Machine-learning estimates, not calculations

Formula & Symmetry & Case & Method & Result \\
\hline
theta-Al$_{2}$O$_{3}$ & - & aluminum monovacancy complexed with sodium at an interstitial site (V$_{Al}$–Na$_{i}$) & ML-HSE06 & complex binding energy (> 0 is attractive) for neutral defects 7.23 eV \\
wurtzite GaN & P63mc & Na on Ga's site next to Re on Ga's site & ML-estimated HSE06 & complex binding energy (> 0 is attractive) for Na$_{Ga}$[-] + Re$_{Ga}$[3+] → (Na$_{Ga}$-Re$_{Ga}$)[2+] 1.93 eV \\
Cu2O & Pn-3m & In on Cu's site next to N on O's site & estimated HSE06 & complex binding energy (> 0 is attractive) for In$_{Cu}$[+] + N$_{O}$[-] → (In$_{Cu}$-N$_{O}$)[0] 0.9 eV \\
C & Fd-3m & Sn on C's site next to interstitial Cr & surrogate HSE06 & complex binding energy (> 0 is attractive) for Sn$_{C}$[0] + Cr$_{i}$[2+] → (Sn$_{C}$-Cr$_{i}$)[2+] 0.77 eV \\
2H-MoS2 & P63/mmc & Mg on Mo's site next to interstitial Fe & estimated HSE06 & complex binding energy (> 0 is attractive) for neutral defects 3.04 eV \\
c-In$_{2}$O$_{3}$ & - & beryllium incorporated on the indium sublattice complexed with nitrogen at an interstitial site (Be$_{In}$–N$_{i}$) & ML-estimated HSE06 & complex binding energy (> 0 is attractive) for neutral defects 2.48 eV \\
tetragonal TiSrO$_{3}$ & I4/mcm & molybdenum incorporated on the titanium sublattice complexed with chlorine at an interstitial site (Mo$_{Ti}$–Cl$_{i}$) & ML-predicted HSE06 & complex binding energy (> 0 is attractive) for Mo$_{Ti}$[+] + Cl$_{i}$[-] → (Mo$_{Ti}$-Cl$_{i}$)[0] 0.13 eV \\
h-BN & P6$_{3}$/mmc & gallium incorporated on the nitrogen sublattice complexed with magnesium incorporated on the boron sublattice (Ga$_{N}$–Mg$_{B}$) & ML-predicted HSE06 & complex binding energy (> 0 is attractive) for Ga$_{N}$[2+] + Mg$_{B}$[+] → (Ga$_{N}$-Mg$_{B}$)[3+] 4.5 eV \\